Estimated by a model fitted to DFT

When trigonal CaMg2Sb2 (0001) with a hexagonal Ti (0001) overlayer is calculated with ML-predicted r2SCAN+rVV10 (remark: this method failed a lab check: work of separation), the work of separation is 2 J/m2.